Surrogate-model predictions

According to estimated HSE06, a nearest-neighbor pair of substitutional Al on the C sublattice and an Al_C substitution in 4H-SiC (remark: shallow levels aren't counted) has a 0/-1 thermodynamic level (from VBM) of 1.83 eV.
At the ML-predicted HSE06 level, Br on O's site next to interstitial Co in polar orthorhombic HfO2 (remark: shallow levels aren't counted) shows a E(+1/0) − E_VBM of 4.72 eV.